rhombohedral Ti₂ZrThN₂ [R3m], (112̄0) surface plane | ML-DFT (r2SCAN) | surface energy 1.74 J/m²